Predictions of a model fitted to DFT for known or invented materials (not calculations):

[ML-r²SCAN] Mo3Si in contact with GaN (0001): interface energy = 1.9 J/m²
[ML-r2SCAN with HSE06 band edges] ZrOs in contact with Cd2SeTe (001) (remark: this method failed a lab check): electron barrier = 0.0 eV
[an ML model of the study of adsorption in HSE06+D4 (starting from r2SCAN's structures)] monoclinic HfNTi4 (100) surface [C2/c]: adsorption energy of OH by HSE06+D4 = -2.9 eV
[ML-r2SCAN+rVV10] orthorhombic S3SeTl2 (021) surface [Cmcm]: ionization potential = 4.6 eV
[ML-r2SCAN+rVV10 with HSE06 band edges] RuSb2 (101) (Pnnm) on top of AlGaN2 (100) (Pmc21) [wurtzite (11-20)]: valence offset (film less substrate) = 2.2 eV
[ML-r²SCAN] LaC2 in contact with GaAs (001): interface energy = -0.5 J/m²
[ML-r2SCAN+rVV10] C5H4CuNS [R3]: mean electron effective mass = 3 electron masses
[ML-r²SCAN] amorphous SiO2/HfO2 with an oxide layer of Ga (remark: a learned potential made the glass; this method failed a lab check; the HfO2 is largely crystalline): threshold shift = 0.13 V